Estimated by a model fitted to DFT

Q: What does estimated HSE06 give for Cl on Si's site next to Zn on C's site in 3C-SiC?
A: The binding energy (positive if they attract) (Cl_Si(+1) + Zn_C(-2) → Cl_Si–Zn_C(-1)) is 3.08 eV.